Estimates for ideal, clean interfaces

zirconium monosilicide (210) (FeB type) covered by antimony (0001)
functional: surrogate r²SCAN+rVV10
remark: this method has passed no lab check, and failed one on pairs that react
interface separation energy: 1.09 J m⁻²

thorium (111)/Ba2ZnN2 (001) stack
functional: surrogate r²SCAN+rVV10
remark: this method failed a lab check: work of separation
work of separation per unit area: 1.46 J m⁻²

CaPtO3 (010)/t-ZrO2 (100) stack
functional: surrogate r²SCAN+rVV10
work of separation per unit area: 1.35 J m⁻²

Im-3m Nb(100) on I4/mcm V5Si3(100)
functional: surrogate r²SCAN+rVV10
work of separation per unit area: 5.45 J m⁻²

P63/mmc Tc(0001) on Cmc21 Gd3GaO6(110)
functional: surrogate r²SCAN+rVV10
remark: this method failed a lab check: work of separation
work of separation per unit area: 1.59 J m⁻²

Nb5Se4 (100)/CoSn (10-10) stack
functional: surrogate r²SCAN+rVV10
work of separation per unit area: 1.13 J m⁻²

platinum silicide (011)/LaRu2 (100) stack
functional: surrogate r²SCAN+rVV10
work of separation per unit area: 3.41 J m⁻²

LaRh (010)/ZrMo2 (100) stack
functional: surrogate r²SCAN+rVV10
work of separation per unit area: 2.67 J m⁻²

Co2FeSi (110)/bismuth telluride (0001) stack
functional: surrogate r²SCAN+rVV10
remark: this method failed a lab check: work of separation
work of separation per unit area: 1.02 J m⁻²

lead fluoride (111)/aluminum antimonide (111)A stack
functional: surrogate r²SCAN+rVV10
work of separation per unit area: 1.24 J m⁻²

cobalt disilicide (110)/Pd2B (101) stack
functional: surrogate r²SCAN+rVV10
work of separation per unit area: 3.34 J m⁻²

I-43d Sc4C3(100) on P21 HfZrO4(001) [ferroelectric hafnia (100)]
functional: surrogate r²SCAN+rVV10
work of separation per unit area: 1.99 J m⁻²

gadolinium antimonide (100)/CsAgO (110) stack
functional: surrogate r²SCAN+rVV10
remark: this method failed a lab check: work of separation
work of separation per unit area: 0.91 J m⁻²

Pm-3m SrMg(100) on Cmcm InBr(010)
functional: surrogate r²SCAN+rVV10
remark: this method failed a lab check: work of separation
work of separation per unit area: 1.11 J m⁻²

Fm-3m Co2MnGa(100) on I4/mmm VNi3(101)
functional: surrogate r²SCAN+rVV10
work of separation per unit area: 5.39 J m⁻²

iridium trifluoride (10-14)/magnesium tungstate (010) stack
functional: surrogate r²SCAN+rVV10
work of separation per unit area: 1.72 J m⁻²

Pbcn W2C(101) on P3121 BaZnO2(10-10)
functional: surrogate r²SCAN+rVV10
remark: this method failed a lab check: work of separation
work of separation per unit area: 3.27 J m⁻²

vanadium (100)/MgBe2N2 (0001) stack
functional: surrogate r²SCAN+rVV10
remark: this method failed a lab check: work of separation
work of separation per unit area: 1.84 J m⁻²

niobium phosphide (103)/niobium triselenide (10-1) stack
functional: surrogate r²SCAN+rVV10
work of separation per unit area: 0.57 J m⁻²

dihafnium silicide (001)/strontium zinc oxide (101) stack
functional: surrogate r²SCAN+rVV10
remark: this method failed a lab check: work of separation
work of separation per unit area: 2.42 J m⁻²

bismuth iridate (111)/erbium oxyselenide (0001) stack
functional: surrogate r²SCAN+rVV10
remark: this method failed a lab check: work of separation
work of separation per unit area: 2.2 J m⁻²

silver(III) oxide (110)/KInTe2 (110) stack
functional: surrogate r²SCAN+rVV10
work of separation per unit area: 1.7 J m⁻²

diniobium carbide (100)/hafnium dodecaboride (110) stack
functional: surrogate r²SCAN+rVV10
work of separation per unit area: 4.73 J m⁻²

vanadium phosphide (10-10)/RbSmO2 (0001) stack
functional: surrogate r²SCAN+rVV10
remark: this method failed a lab check: work of separation
work of separation per unit area: 0.39 J m⁻²